Surrogate-model predictions

| Formula | Symmetry | Case | Method | Result |
|---|---|---|---|---|
| gallium antimonide | - | H$_{i}$-C$_{Ga}$ | surrogate HSE | binding energy E$_{b}$ (> 0 is attractive) for (C$_{Ga}$-H$_{i}$)$^{0}$ from C$_{Ga}^{+}$ + H$_{i}^{-}$ 1.76 eV |
| zircon-type hafnium silicate | - | P$_{Si}$-Nb$_{Hf}$ | ML-predicted HSE | binding energy E$_{b}$ (> 0 is attractive) for (Nb$_{Hf}$-P$_{Si}$)$^{+}$ from Nb$_{Hf}^{0}$ + P$_{Si}^{+}$ 0.16 eV |
| monoclinic hafnium oxide | - | Y$_{Hf}$-Se$_{O}$ | ML-predicted HSE | binding energy E$_{b}$ (> 0 is attractive) for (Se$_{O}$-Y$_{Hf}$)$^{5+}$ from Se$_{O}^{6+}$ + Y$_{Hf}^{-}$ 1.65 eV |
| diamond cubic Si | Fd-3m | Pd on Si's site next to Pd on Si's site | ML-estimated HSE | binding energy E$_{b}$ (> 0 is attractive) for (Pd$_{Si}$-Pd$_{Si}$)$^{2+}$ from Pd$_{Si}^{+}$ + Pd$_{Si}^{+}$ 0.89 eV |